Output of a DFT surrogate for materials that may not exist (not simulated directly).

* InAgSc2 (Fm-3m), (111) surface: ML-r²SCAN WF 3.31 eV
* Sn6Mg5HgAs12 (I-4): ML-r2SCANh (remark: without LO-TO splitting) highest phonon wavenumber at q = 0 (without LO–TO splitting) 294 cm⁻¹
* junction between In0.75Al0.25As0.875Sb0.125 and Cd0.375Mg0.625S0.9375Se0.0625 (substrate: InAs(001)): ML-HSE06 + spin-orbit coupling (remark: this method failed a lab check) ΔE_v (In0.75Al0.25As0.875Sb0.125 relative to Cd0.375Mg0.625S0.9375Se0.0625) 1.64 eV
* ZrTi5La4O18 (P-3): ML-HSE predicted energy gap 4.46 eV
* Cu2SnO2 (C2/c), (11-2) surface: ML-r2SCAN+U specific surface energy 0.55 J m-2
* Fe41Hf33Co26 metallic glass (at.%): ML-r²SCAN (remark: a learned potential made the glass; the modulus is about 15% above a fully relaxed glass's) modulus of elasticity 125 GPa
* Ag5Zn3Al9Sr (P1): ML-r²SCAN plasma frequency ω_p 4.46 eV
* a-(TiO2)0.492(GeO2)0.461(Al2O3)0.047: ML-r²SCAN (remark: a learned potential made the glass) formation energy per atom -2.58 eV atom⁻¹
* Y2Be5C4 (P63/mmc): ML-r²SCAN shear modulus μ 159 GPa
* a-(SiO2)0.759(Al2O3)0.127(La2O3)0.078(SrO)0.036: an ML model of a learned potential mass density ρ_m 2.95 g/cm^3
* CrCs5O4 (Pbca): ML-r2SCAN+U formation energy -1.60 eV atom⁻¹
* VCa2SrF8 (P2/m): ML-r2SCAN+U (remark: without LO-TO splitting) highest phonon wavenumber at q = 0 (without LO–TO splitting) 450 cm⁻¹
* Sr5As3O12F (P63/m), (0001) surface, from the bulk band edges: ML-r²SCAN ionization potential (IP) 6.19 eV
* In3La13 (Amm2), (111) surface: ML-r²SCAN r²SCAN ΔE_ads(O) -3.53 eV
* monolayer ZrS2 on Pd(110): ML-r2SCAN+rVV10 work per unit area to rigidly separate the interface 1.80 J m-2
* CaCFe2S6 (Pmn21), (120) surface, from the bulk band edges: ML-r²SCAN ionization potential (IP) 5.69 eV
* Cr(110) in contact with β-gallia-type Ga2O3(010): ML-r2SCAN+rVV10 with HSE06 band edges n-type Schottky barrier height 0.50 eV
* orthorhombic PbBr2(100) covered by trigonal La2O2Se(0001), lattice match 2: ML-r2SCAN+rVV10 with HSE06 band edges ΔE_v (La2O2Se relative to PbBr2) 2.08 eV
* Rh(111) in contact with MgO(110): ML-r2SCAN+rVV10 (remark: this method failed a lab check) work of separation (WoS) 2.13 J m-2
* Al2SiS (I-42d): ML-r2SCAN and r2SCAN+rVV10 optical permittivity ε_opt 8.5
* FeBiBa4O8 (Cmmm), barium-on-iron antisite defect, at the allowed chemical potentials that minimize its formation energy: ML-r2SCAN with HSE06 band edges (remark: further charges may be stable) midgap formation energy 3.66 eV
* Pt3Sn(111) on TiO2(110) (brookite structure): ML-r2SCAN+rVV10 (remark: this method failed a lab check) work of separation (WoS) 0.74 J m-2
* junction between K0.5Ag0.5NbO3 and Ba0.5Ca0.5Sn0.75Ti0.25O3 (substrate: NdGaO3(001)): an ML model of a dielectric-dependent hybrid + spin-orbit coupling (remark: this method failed a lab check) ΔE_c (Ba0.5Ca0.5Sn0.75Ti0.25O3 relative to K0.5Ag0.5NbO3) 1.81 eV
* AcSiLuO5 (P3m1): ML-r²SCAN (remark: without LO-TO splitting) highest phonon wavenumber at q = 0 (without LO–TO splitting) 954 cm⁻¹